a-SiTiOxNy (Si:Ti = 61:39, O:N = 67:33); ML-r2SCAN (remark: a learned potential made the glass); formation energy -2.26 eV/atom
a-Mg0.57Si0.4Ti0.03O1.43; ML-r2SCAN (remark: a learned potential made the glass); formation energy -2.94 eV/atom
a-SiLaOxNy (Si:La = 56:44, O:N = 72:28); ML-r2SCAN (remark: a learned potential made the glass); formation energy -2.75 eV/atom
a-Ga0.11As0.48S0.41; ML-r2SCAN+D3 (remark: a learned potential made the glass); formation energy -0.15 eV/atom
amorphous Mg68Si32 oxynitride with 32% N; ML-r2SCAN (remark: a learned potential made the glass); formation energy -2.26 eV/atom
a-SiScOxNy (Si:Sc = 50:50, O:N = 70:30); ML-r2SCAN (remark: a learned potential made the glass); formation energy -2.68 eV/atom
a-As0.06Te0.94; ML-r2SCAN+D3 (remark: a learned potential made the glass); formation energy 0.12 eV/atom
amorphous Ge18Ga25Te57; ML-r2SCAN+D3 (remark: a learned potential made the glass); formation energy -0.15 eV/atom
a-As0.43Sb0.29Se0.28; ML-r2SCAN+D3 (remark: a learned potential made the glass); formation energy 0.00 eV/atom
a-Ge0.31Sb0.19Te0.5; ML-r2SCAN+D3 (remark: a learned potential made the glass); formation energy 0.05 eV/atom
a-Si0.76Al0.16Sc0.08O1.88; ML-r2SCAN (remark: a learned potential made the glass); formation energy -2.99 eV/atom
a-Si0.61Mg0.28Y0.11O1.665; ML-r2SCAN (remark: a learned potential made the glass); formation energy -3.02 eV/atom